Predictions of a model fitted to DFT for known or invented materials:

With ML-r2SCAN+rVV10, we obtain for cubic ZrC(100)/hexagonal Zr(0001) (remark: this method failed a lab check) a work of separation of 3.27 J/m².

With ML-r2SCAN+rVV10, we obtain for P6/mmm TaB2(10-11) on R-3c InF3(01-12) (remark: this method failed a lab check) a work of separation of 0.99 J/m².

Calculations on tetragonal CuAlSe<sub>2</sub>(101)/cubic ScRh<sub>3</sub>(100) with ML-r2SCAN+rVV10 (remark: this method failed a lab check) yield a work of separation of 2.31 J/m².

With ML-r2SCAN+rVV10, we obtain for Fm-3m Na2O(111) on P-31m SrSb2O6(11-20) (remark: this method failed a lab check) a work of separation of 1.23 J/m².